# Properties predicted by machine learning for materials that may not exist

## Ac3Sc5O12 [Ia-3d], O migration by the vacancy mechanism, charge: -2, path: the easiest
ML-HSE06 on a learned potential's paths results
migration barrier: 0.6 eV

## Ta5HfC3 [Cm]
ML-r2SCAN meta-GGA results
bulk modulus: 247 GPa